Properties predicted by machine learning for materials that may not exist (not calculations)

According to ML-r2SCAN+rVV10, the (100) surface of Mg3VTe4 in I4/mmm has an ionisation energy of 4.30 eV. At the ML-r2SCAN+rVV10 level, a-Hf-Zr-Ba-Si-O (cation ratio Hf:Zr:Ba:Si = 53:26:18:3) (remark: a learned potential made the glass) shows a Young's modulus (Y) of 106 GPa. According to ML-DFT (r2SCAN), the (310) surface of Y3MoC in Pm-3m has a work function of 2.94 eV. According to ML-DFT (r2SCAN), the (30-1) surface of Ba3Ni2N2 in P21/m has a work function of 2.34 eV.